These calculated values have been blurred a little, so none is exact.

The approximate r2SCAN+rVV10 with HSE06 band edges result for the CBO (PtTeSe relative to Bi₂Te₂Se) of PtTeSe/Bi₂Te₂Se bilayer is about 0.8 eV.
The value we adopt for the approximate r2SCAN+rVV10 with HSE06 band edges VBO (PtSSe relative to In₂Se₃-tet) of In2Se3-tet on PtSSe (remark: this method failed a lab check: barrier for holes) is about -0.65 eV.
The approximate r2SCAN+rVV10 with HSE06 band edges data give the CBO (In₄Te₃ relative to CaB₂O₄) for orthorhombic In₄Te₃ (010) on orthorhombic CaB₂O₄ (101) as -1.97 eV.
Turning to a complex of In at the Zn position and Mg at the Zn position in wurtzite zinc oxide, the approximate HSE06 association energy (energy released on pairing) for In_Zn[+] + Mg_Zn[0] → (In_Zn–Mg_Zn)[+] amounts to 0.11 eV.
Note on Te substituting for Ge at the interface between GaAs and the Ge(001) substrate (2D concentration of 1.55×10¹⁴ atoms per cm²): E_rel (substitutional, Ge atomic layer 2, main interface site = 0) with approximate HSE06 is about 0.00 eV.
